ML estimates for real and hypothetical materials (not calculations):

ML-r²SCAN gives Sr4Zn3Si4Pd28 (P-6m2) an imaginary part of the dielectric function at 633 nm of 19.6. ML-r²SCAN gives orthorhombic NbCrIr (Amm2, #38) a density of states at the Fermi level of 0.89 per eV per atom. ML-r2SCAN+rVV10 gives tetragonal HgCd2BeTe4 (P-42m, #111) an energy distance from the lowest conduction band to the next of 0.91 eV. ML-r²SCAN predicts that Sc5Ga3Al (P63/mcm) has a lightness in the CIE L*a*b* color space of 76.4.